VB2H2C2O6 (space group Cc, #9)
functional: ML-r²SCAN+U
second-order elastic constant C13: 24 GPa

PdMgCa2O5 (space group Cmc21, #36)
functional: ML-r²SCAN+U
second-order elastic constant C13: 57 GPa

La3Fe3N5 (space group P-1)
functional: ML-DFT-r2SCAN
second-order elastic constant C13: 80 GPa

PdKF4 (space group P21/c, #14)
functional: ML-DFT-r2SCAN
second-order elastic constant C13: 25 GPa